Estimates from a network trained on simulations for possibly hypothetical materials

[ML-HSE06] Pt4Cu4Ti5O22 [P4_2/mmc], La(Cu) center (remark: further charges may be stable): ε(+1/0) − E_v = 1.92 eV
[ML-r2SCAN with HSE06 band edges] CaZn(CO3)F2 [P63/m], O on F's site (remark: further charges may be stable): ε(+1/0) − E_v = 0.84 eV